1. Zn$_{4}$SnBi [C2/c, no. 15]: ML-r²SCAN DOS(E$_{F}$) 0.346 per eV per atom